Estimated by a model fitted to DFT

| Formula | Symmetry | Case | Theory | Remark | Result |
|---|---|---|---|---|---|
| 4H-SiC | - | Ag dopant on a Si site neighboring a Nb dopant on a C site | surrogate HSE06 hybrid DFT | shallow levels aren't counted | (-1/0) defect level above the top of the valence band 1.7 eV |
| Cd1 Te1 | - | Be dopant on a Cd site neighboring a F dopant on a Te site | ML-HSE06 hybrid DFT | - | E_bind ((Be_Cd-F_Te)⁺¹ from Be_Cd⁰ + F_Te⁺¹, energy cost of separating the pair) 0.11 eV |
| quartz (SiO2) | No. 154 | Al dopant on a Si site neighboring a Li dopant on a Si site | estimated HSE06 hybrid DFT | shallow levels aren't counted | (-3/-2) defect level above the top of the valence band 4.65 eV |
| beta-Si3N4 | - | Be dopant on a Si site neighboring interstitial H | surrogate HSE06 hybrid DFT | - | E_bind (neutral pair from neutral constituents, energy cost of separating the pair) 4.87 eV |
| fluorite CeO2 | - | Ga dopant on a Ce site neighboring interstitial Fe | estimated HSE06 hybrid DFT | shallow levels aren't counted | (+3/+4) defect level above the top of the valence band 0.2 eV |
| rhombohedral perovskite LaAlO3 | - | S dopant on an O site neighboring interstitial Mn | estimated HSE06 hybrid DFT | - | E_bind (neutral pair from neutral constituents, energy cost of separating the pair) 0.27 eV |
| Te1 Zn1 | - | Zn-vacancy-assisted migration of Zn-site Sc, q = -1 | ML-estimated HSE06 hybrid DFT | - | migration barrier 1.34 eV |
| alpha-Al2O3 | No. 167 | Mn dopant on an Al site neighboring an Y dopant on an Al site | ML-predicted HSE06 hybrid DFT | - | E_bind ((Mn_Al-Y_Al)⁺² from Mn_Al⁺² + Y_Al⁰, energy cost of separating the pair) 0.27 eV |